These calculated values have been blurred a little, so none is exact.

Estimated ε(1-/0) − Ev for a niobium atom occupying a zirconium lattice site adjacent to an oxygen vacancy defect in monoclinic ZrO2 (approximate PBE0): 4.6 eV.
What does approximate PBE0 give for the ε(2+/3+) − Ev of Mg on Al's site next to N on O's site in α-Al2O3 (R-3c)? about 0.96 eV.
Property: ε(2+/4+) − Ev; system: Si on Zn's site next to Si on Zn's site in wurtzite ZnO (P63mc) (remark: Si_Zn–Si_Zn(+4) may not be converged; at or just beyond a band edge in HSE06); approximate PBE0 value: about 3.29 eV.
The approximate HSE06 result for the ε(0/1+) − Ev of a carbon atom occupying a boron lattice site adjacent to a magnesium atom occupying a boron lattice site in cubic BN is about -0.59 eV.
With exchange and correlation described by approximate HSE06, the ε(0/1+) − Ev for a magnesium atom occupying an aluminum lattice site adjacent to a magnesium atom occupying an aluminum lattice site in α-Al2O3 (R-3c) is about 0.08 eV.
Within approximate HSE06, the ε(3+/4+) − Ev for a boron atom occupying a gallium lattice site adjacent to a carbon atom occupying a nitrogen lattice site in GaN (remark: B_Ga–C_N(+4) has rearranged away from the named sites; B_Ga–C_N(+3) has rearranged away from the named sites) comes to about 0.3 eV.
Entry for an oxygen atom occupying a nitrogen lattice site adjacent to a titanium atom occupying an aluminum lattice site in AlN: approximate PBE0 ε(1-/0) − Ev = 6.09 eV.
The approximate HSE06 result for the ε(1-/0) − Ev of a nitrogen atom occupying a sulfur lattice site adjacent to a nitrogen atom occupying a sulfur lattice site in tungstenite (WS2) (P63/mmc) (remark: N_S–N_S(-1) has its parts in two layers) is 0.5 eV.
The approximate HSE06 result for the ε(0/1+) − Ev of Mo on In's site next to interstitial O in bixbyite In2O3 (Ia-3) is about 2.33 eV.
Approximate HSE06 | a boron atom occupying a magnesium lattice site adjacent to an oxygen vacancy defect in MgO (remark: B_Mg–v_O can rearrange into a lower defect) | ε(1-/0) − Ev | 6.04 eV
For a scandium atom occupying a hafnium lattice site adjacent to a tantalum atom occupying a hafnium lattice site in baddeleyite-type HfO2, we find the approximate HSE06 ε(2-/1-) − Ev to be 5.8 eV.
With the approximate HSE06 functional, the ε(2-/1-) − Ev for a boron atom occupying a silicon lattice site adjacent to a boron atom occupying a silicon lattice site in alpha-quartz SiO2 (P3221) works out to 4.02 eV.
Turning to a phosphorus atom occupying a carbon lattice site adjacent to a vanadium atom occupying a silicon lattice site in 4H-SiC (remark: at or just beyond a band edge in HSE06), the approximate HSE06 ε(1-/0) − Ev amounts to about 3.54 eV.
Within approximate r2SCAN, the ε(1-/0) − Ev for a fluorine atom occupying an oxygen lattice site adjacent to an oxygen vacancy defect in bixbyite Y2O3 (remark: F_O–v_O(-1) has rearranged away from the named sites) comes to about 4.2 eV.
The approximate r2SCAN prediction for the ε(0/1+) − Ev of a fluorine atom occupying an oxygen lattice site adjacent to fluorine in an interstitial position in monoclinic ZrO2 (P21/c) (remark: F_O–F_i can rearrange into a lower defect) is about 0.1 eV.
The approximate r2SCAN number for the ε(1-/0) − Ev of a tantalum atom occupying a hafnium lattice site adjacent to an yttrium atom occupying a hafnium lattice site in monoclinic HfO2 (P21/c) is about 4.03 eV.
In the case of Hf on Al's site next to a vacancy of Al in wurtzite AlN (P63mc), the ε(1-/0) − Ev from approximate r2SCAN is 1.48 eV.
For a tin atom occupying a gallium lattice site adjacent to an indium vacancy defect in monoclinic InGaZnO4 (P2/m, alloy in an ordered configuration) (remark: Sn_Ga–v_In(+2) can rearrange into a lower defect; the host may rearrange around Sn_Ga–v_In(+2); a lower state of Sn_Ga–v_In(+2) may be missing; the host may rearrange around Sn_Ga–v_In(+1); Sn_Ga–v_In can rearrange into a lower defect), the ε(1+/2+) − Ev expected from approximate HSE06 is about 0.97 eV.
